So the ML-estimated energy of formation of ErCoSe3 is -1.17 eV per atom.
pretty sure the ML-estimated bandgap of AlVS4 is 2.2 eV
Q: What is the ML-estimated E_g of S0.1Se0.9?
A: 2.50 electronvolts.
Room-temperature ML-estimated polycrystalline Young's modulus of Ru2AlO: 323 GPa
The ML-estimated volume per atom exhibited by SrS14 is 27 Å³.
Figure 3. Structure of CaAs2PdO7, whose ML-estimated volume per atom is 12.8 Å³ per atom.
Mn3SeS3Cl — ML-estimated highest Raman-active frequency: 360 cm-1
The ML-estimated fundamental gap of MgCl1.8Br0.2 is roughly 7.50 eV.
Yes — the room-temperature ML-estimated elastic stiffness constant C11 of pyrochlore Y2Zr2O7 is 348 GPa.
Parameter used for ZrCr4.25Ti0.75 (space group F-43m, #216) — ML-estimated bulk modulus: 157 GPa
The ML-estimated mean atomic volume of KNaFeSi4Se10 equals 25.3 Å³.
Does anyone have the ML-estimated refractive index n of Sr4Eu6Bi4SeO22 handy?
It's 2.0.
Li5H4N3 has an ML-estimated thermal conductivity of 4.22 W/(m K).
One useful number: CsTlSb6O4F14 has an ML-estimated heat of formation of -2.2 eV per atom.
The room-temperature ML-estimated bulk modulus B in LuZrF7 is 63 GPa.
<!-- Mn2MoGa ML-estimated heat of formation: -0.22 eV atom⁻¹ -->